ML estimates for real and hypothetical materials (not simulated directly).

ML-r²SCAN run on InIr2Nb2Sn [I-42d] finished: polaron-renormalised hole mass = 0.96 mₑ
ML-r²SCAN run on FSTm [P63/mmc] finished: polaron-renormalised hole mass = 1.32 mₑ
ML-r²SCAN run on LaTcO5 [P4/nmm] finished: polaron-renormalised hole mass = 10.1 mₑ
ML-r²SCAN run on monoclinic lanthanum monosilicate finished: polaron-renormalised hole mass = 9.7 mₑ